melt-quenched amorphous SiYON (24 at.% Si, 12.9 at.% Y, 54.2 at.% O and 8.8 at.% N) was studied in an ML model of a learned potential, where its mass density (ρ) equals 3.47 g cm⁻³.
amorphous Se72Al18Mg10 oxide was studied in an ML model of a learned potential, where its mass density (ρ) equals 3.45 g cm⁻³.
melt-quenched amorphous Se-Si-Ge (20 at.% Si and 8 at.% Ge, balance Se) was studied in an ML model of a learned potential, where its mass density (ρ) equals 3.34 g cm⁻³.
melt-quenched amorphous SiYTaON (26.1 at.% Si, 5.2 at.% Y, 3.1 at.% Ta, 61.7 at.% O and 3.9 at.% N) was studied in an ML model of a learned potential, where its mass density (ρ) equals 3.16 g cm⁻³.